single-layer BiOCl/NiSi₂(111) interface / ML-r²SCAN+rVV10 with HSE06 band edges (remark: this method failed a lab check) / electron barrier: -0.09 eV
SrRh₆SiP₃ (Amm2) / ML-r2SCAN meta-GGA / shear modulus: 80 GPa
potassium thallium indium chloride K₃TlIn₂Cl₆ (Immm) / ML-r²SCAN+rVV10 / hole mass: 0.86 m_e
LaVO2 (Pmmn) / ML-r2SCAN meta-GGA (remark: without LO-TO splitting) / top optical phonon: 521 cm⁻¹
K2BaCa6Mg3Ag12 (R3m) / ML-r2SCAN meta-GGA / bulk modulus: 29.0 GPa
barium gallium germanide BaGa₆Ge₂ (P4/mmm) / ML-r2SCAN meta-GGA / predicted band gap: 0.00 eV
La₃Sb₂As (I4/mmm) / ML-r²SCAN+rVV10 / plasma frequency: 0.80 eV
barium manganese nitride Ba₃MnN₃ (P6₃/m) / ML-r2SCAN meta-GGA / predicted band gap: 0.00 eV
Cs6GdZnBr5Cl5 (P-1) / ML-r²SCAN+rVV10 / hole mass: 14.1 m_e
Sc₂Sb contact on Ge(111) / ML-r²SCAN with HSE06 band edges (remark: this method failed a lab check) / electron barrier: 0.37 eV
Ga₀.₆Hf₀.₄O₁.₇/InGaAs₂ stack / ML-r²SCAN with hybrid band edges (remark: a learned potential made the glass; this method failed a lab check) / electron barrier: 1.73 eV
Li8Ti7N12 (C2/m) / ML-HSE06 hybrid DFT / predicted band gap: 1.50 eV
BiAlO₃–PbTi₀.₇₅Ge₀.₂₅O₃ heterointerface on a (001) LaAlO₃ substrate / an ML model of a dielectric-dependent hybrid + SOC (remark: this method failed a lab check) / hole barrier from the first layer into the second: -0.43 eV
Cu₉Ge₄H₂ (Fmm2), (010) surface / ML-r2SCAN meta-GGA / work function: 4.72 eV
monolayer GaS on Pb(100) / ML-r²SCAN+rVV10 / unrelaxed work of separation: 0.25 J/m²
yttrium silicide Y₃Si (P4₂/n), (110) surface / ML-GGA-PBEsol / surface energy: 1.18 J/m²